Predictions of a model fitted to DFT for known or invented materials (not first-principles results).

We ran ML-r2SCAN with HSE06 band edges on a substitutional Sb impurity at the Si site (Sb_Si) in ordered BeGe0.5Si0.5As2 in I-4, No. 82 (in the growth that favours it most) (remark: further charges may be stable) and found that its energy of formation for net charge -1 with the electron chemical potential at the VBM is 3.02 eV. When interstitial H (H_i) in NbMg2N3 in C2/c, No. 15 (in the growth that favours it most) is calculated with ML-r2SCAN with HSE06 band edges (remark: further charges may be stable), the energy of formation for net charge -1 with the electron chemical potential at the VBM is 3.99 eV. When a substitutional Ni impurity at the Al site (Ni_Al) in ordered In0.125Al0.875As in F-43m, No. 216 (in the growth that favours it most) is calculated with ML-r2SCAN with HSE06 band edges (remark: further charges may be stable), the energy of formation for net charge -1 with the electron chemical potential at the VBM is 2.38 eV. When Ge on Be's site in MgBe3Ge4P8 in Pmmn (in the growth that favours it most) is calculated with ML-r2SCAN with HSE06 band edges (remark: further charges may be stable), the energy of formation for net charge -1 with the electron chemical potential at the VBM is 3.34 eV. We ran ML-r2SCAN with HSE06 band edges on F on O's site in Al4SnO7 in Pmn21 (in the growth that favours it most) (remark: further charges may be stable) and found that its energy of formation for net charge -1 with the electron chemical potential at the VBM is 6.11 eV. We ran ML-r2SCAN with HSE06 band edges on an O interstitial (O_i) in Zr2ON2 in P4mm, No. 99 (in the growth that favours it most) (remark: further charges may be stable) and found that its energy of formation for net charge -1 with the electron chemical potential at the VBM is 4.20 eV. When a substitutional H impurity at the S site (H_S) in PdBaS2 in Cmcm, No. 63 (in the growth that favours it most) is calculated with ML-r2SCAN+rVV10 with HSE06 band edges (remark: further charges may be stable), the energy of formation for net charge -1 with the electron chemical potential at the VBM is 3.10 eV. When Zn on Ge's site in Ti3Ge7O20 in Cmmm (in the growth that favours it most) is calculated with ML-r2SCAN with HSE06 band edges (remark: further charges may be stable), the energy of formation for net charge -1 with the electron chemical potential at the VBM is 4.15 eV. When a substitutional Sb impurity at the Te site (Sb_Te) in bismuth telluride (Bi2Te3) in R-3m, No. 166 (in the growth that favours it most) is calculated with ML-r2SCAN+rVV10 with HSE06 band edges (remark: further charges may be stable), the energy of formation for net charge -1 with the electron chemical potential at the VBM is 0.70 eV. When a substitutional O impurity at the Sb site (O_Sb) in indium antimonide (InSb) in P63mc, No. 186 (in the growth that favours it most) is calculated with ML-r2SCAN+rVV10 with HSE06 band edges (remark: further charges may be stable), the energy of formation for net charge -1 with the electron chemical potential at the VBM is 2.59 eV. When Ti on W's site in Sr3WO6 in R-3 (in the growth that favours it most) is calculated with ML-r2SCAN with HSE06 band edges (remark: further charges may be stable), the energy of formation for net charge -1 with the electron chemical potential at the VBM is 3.93 eV. When a substitutional Cl impurity at the O site (Cl_O) in aluminum molybdate (Al2Mo3O12) in Pbcn, No. 60 (in the growth that favours it most) is calculated with ML-r2SCAN with HSE06 band edges (remark: further charges may be stable), the energy of formation for net charge -1 with the electron chemical potential at the VBM is 7.50 eV. When a substitutional Te impurity at the F site (Te_F) in barium fluoride (BaF2) in Fm-3m, No. 225 (in the growth that favours it most) is calculated with ML-r2SCAN with HSE06 band edges (remark: further charges may be stable), the energy of formation for net charge -1 with the electron chemical potential at the VBM is 8.33 eV. We ran ML-r2SCAN+rVV10 with HSE06 band edges on a substitutional Al impurity at the Zn site (Al_Zn) in SnZnLi2Te4 in I-4, No. 82 (in the growth that favours it most) (remark: further charges may be stable) and found that its energy of formation for net charge -1 with the electron chemical potential at the VBM is 2.62 eV. We ran ML-r2SCAN+rVV10 with HSE06 band edges on a Ca monovacancy (V_Ca) in Ca4As2Te in Fd-3m, No. 227 (in the growth that favours it most) (remark: further charges may be stable) and found that its energy of formation for net charge -1 with the electron chemical potential at the VBM is 3.54 eV. When a substitutional Fe impurity at the Al site (Fe_Al) in ordered In0.5Al1.5O3 in P-1, No. 2 (in the growth that favours it most) is calculated with ML-r2SCAN with HSE06 band edges (remark: further charges may be stable), the energy of formation for net charge -1 with the electron chemical potential at the VBM is 4.52 eV. When antisite Mg on the Se sublattice (Mg_Se) in ordered Mg0.25Cd0.75Se in Amm2, No. 38 (in the growth that favours it most) is calculated with ML-r2SCAN+rVV10 with HSE06 band edges (remark: further charges may be stable), the energy of formation for net charge -1 with the electron chemical potential at the VBM is 5.13 eV. We ran ML-r2SCAN with HSE06 band edges on Li on Mg's site in Ag2MgSiS4 in Pc (in the growth that favours it most) (remark: further charges may be stable) and found that its energy of formation for net charge -1 with the electron chemical potential at the VBM is 1.26 eV. We ran ML-r2SCAN with HSE06 band edges on a Eu monovacancy (V_Eu) in Eu2Ru4O11 in P21/c, No. 14 (in the growth that favours it most) (remark: further charges may be stable) and found that its energy of formation for net charge -1 with the electron chemical potential at the VBM is 4.67 eV. We ran ML-r2SCAN with HSE06 band edges on a substitutional H impurity at the O site (H_O) in dicalcium silicate (Ca2SiO4) in P21/c, No. 14 (in the growth that favours it most) (remark: further charges may be stable) and found that its energy of formation for net charge -1 with the electron chemical potential at the VBM is 6.63 eV. When a substitutional Al impurity at the Ti site (Al_Ti) in potassium metatitanate (K2TiO3) in Cmcm, No. 63 (in the growth that favours it most) is calculated with ML-r2SCAN with HSE06 band edges (remark: further charges may be stable), the energy of formation for net charge -1 with the electron chemical potential at the VBM is 3.14 eV. When a substitutional C impurity at the O site (C_O) in Ti3Mg2O8 in P63mc, No. 186 (in the growth that favours it most) is calculated with ML-r2SCAN with HSE06 band edges (remark: further charges may be stable), the energy of formation for net charge -1 with the electron chemical potential at the VBM is 7.32 eV. We ran ML-r2SCAN+rVV10 with HSE06 band edges on Co on Ca's site in Ca6Bi2SbP in P21/c (in the growth that favours it most) (remark: further charges may be stable) and found that its energy of formation for net charge -1 with the electron chemical potential at the VBM is 3.15 eV. We ran ML-r2SCAN+rVV10 with HSE06 band edges on a substitutional F impurity at the Sn site (F_Sn) in SnCdAg2Se4 in Pc, No. 7 (in the growth that favours it most) (remark: further charges may be stable) and found that its energy of formation for net charge -1 with the electron chemical potential at the VBM is 2.75 eV. When antisite Ge on the Al sublattice (Ge_Al) in Al2GeTe in I-42d, No. 122 (in the growth that favours it most) is calculated with ML-r2SCAN+rVV10 with HSE06 band edges (remark: further charges may be stable), the energy of formation for net charge -1 with the electron chemical potential at the VBM is 2.85 eV. When Si on Ga's site in NaLaGa4S8 in Fddd (in the growth that favours it most) is calculated with ML-r2SCAN with HSE06 band edges (remark: further charges may be stable), the energy of formation for net charge -1 with the electron chemical potential at the VBM is 4.41 eV. When a substitutional F impurity at the Te site (F_Te) in In2Ba4Te2Se5 in P4/mbm, No. 127 (in the growth that favours it most) is calculated with ML-r2SCAN+rVV10 with HSE06 band edges (remark: further charges may be stable), the energy of formation for net charge -1 with the electron chemical potential at the VBM is 3.00 eV. We ran ML-r2SCAN+rVV10 with HSE06 band edges on an Al monovacancy (V_Al) in Ag3Al9Be6Te14S4 in I-42m, No. 121 (in the growth that favours it most) (remark: further charges may be stable) and found that its energy of formation for net charge -1 with the electron chemical potential at the VBM is 2.03 eV. When P on C's site in SiC in P3m1 (in the growth that favours it most) is calculated with ML-r2SCAN with HSE06 band edges (remark: further charges may be stable), the energy of formation for net charge -1 with the electron chemical potential at the VBM is 6.46 eV. We ran ML-r2SCAN with HSE06 band edges on a substitutional Bi impurity at the vanadium site (Bi_V) in triclinic magnesium pyrovanadate (in the growth that favours it most) (remark: further charges may be stable) and found that its energy of formation for net charge -1 with the electron chemical potential at the VBM is 6.00 eV. We ran ML-r2SCAN+rVV10 with HSE06 band edges on a substitutional N impurity at the Te site (N_Te) in AlCdCuTe3 in Cm, No. 8 (in the growth that favours it most) (remark: further charges may be stable) and found that its energy of formation for net charge -1 with the electron chemical potential at the VBM is 3.36 eV. When interstitial H (H_i) in Ag3Na3As2 in R-3m, No. 166 (in the growth that favours it most) is calculated with ML-r2SCAN+rVV10 with HSE06 band edges (remark: further charges may be stable), the energy of formation for net charge -1 with the electron chemical potential at the VBM is 2.67 eV.